Estimates, from a fitted model

Columns: ML-estimated lattice constant a [Å]; ML-estimated heat conductivity [W/(m K)]
Li2BN3 (P4_332) | 5.717 6.6
Rb3Bi2Cl9 (P6_3/mmc) | 8.05 0.38
Ce0.3Eu0.7Ni3S4 (Pm-3n) | 7.07 2.3
Zr4Ru2O (Fd-3m) | 11.63 3.2
Yb3Ti2Ga3 (P6_3/mcm) | 7.20 4.3
Nb3.2Al0.8 (Pm-3n) | 5.107 12
Zr0.37Ti2.63 (Fd-3m) | 5.232 15
MnAl1.77Cu0.23 (P6_3/mmc) | 5.737 16